# Surrogate-model predictions (not first-principles results)

tetragonal LaNiMoSb2 (lanthanum nickel molybdenum antimonide) in P4/nmm, No. 129 | ML-r²SCAN | C44: 49 GPa
monoclinic ZrNbO4 (zirconium niobium oxide) in P21/c, No. 14 | ML-r²SCAN | C44: 103 GPa
orthorhombic ordered Sr0.75Ca0.25Hf2 in C222, No. 21 | ML-r²SCAN | C44: 25 GPa
Sr2ZnBiN in P21/m | ML-r2SCAN+rVV10 | C44: 31 GPa
triclinic Li6Mg3Sn3Se4O20 in P-1, No. 2 | ML-r²SCAN | C44: 43 GPa
rhombohedral ScHf3C3N8 in R-3m, No. 166 | ML-r²SCAN | C44: 42 GPa
orthorhombic La15Ag2Te3P5 in Pmma, No. 51 | ML-r2SCAN+rVV10 | C44: 29 GPa
orthorhombic La2Co2RhTc2B4 in Fmmm, No. 69 | ML-r²SCAN | C44: 73 GPa
hexagonal Y4As3S in P63/mmc, No. 194 | ML-r²SCAN | C44: 68 GPa
orthorhombic Ca4Si2Ni5GeRu2 in Ima2, No. 46 | ML-r²SCAN | C44: 51 GPa
rhombohedral Ta6Co7B4Ru7 in R-3m, No. 166 | ML-r²SCAN | C44: 130 GPa
tetragonal Hf-Mn-In compound Hf2Mn2In in P4/mbm, No. 127 | ML-r²SCAN | C44: 77 GPa
tetragonal Nb-V-Mo compound NbV5Mo4 in P4/mmm, No. 123 | ML-r²SCAN | C44: 25 GPa
rhombohedral YOF in R-3m, No. 166 | ML-r²SCAN | C44: 69 GPa
rhombohedral ordered Cu3Sn0.5Ge0.5Pt4 in R-3m, No. 166 | ML-r²SCAN | C44: 47 GPa
triclinic C18H30Sb6N4O18S2 in P-1, No. 2 | ML-r2SCAN+rVV10 | C44: 9 GPa
hexagonal Ca2Te (calcium telluride) in P63/mmc, No. 194 | ML-r²SCAN | C44: 17 GPa
GeZn2 in I41/acd | ML-r2SCAN+rVV10 | C44: 30 GPa
AgInSe2 in R3m | ML-r2SCAN+rVV10 | C44: 5 GPa
monoclinic C10H12Ce2O14 in Pc, No. 7 | ML-r2SCAN+rVV10 | C44: 18 GPa
orthorhombic Cd2ZnSbP in Cmc21, No. 36 | ML-r2SCAN+rVV10 | C44: 22 GPa
rhombohedral Ba-Rh-Pt-Ag compound Ba6RhPt2Ag in R3, No. 146 | ML-r²SCAN | C44: 11 GPa
Sr15BiSb15P3 in P4mm | ML-r2SCAN+rVV10 | C44: 19 GPa
tetragonal Ca-Al-Ga-Sn compound Ca2Al4Ga3Sn in P-4m2, No. 115 | ML-r²SCAN | C44: 30 GPa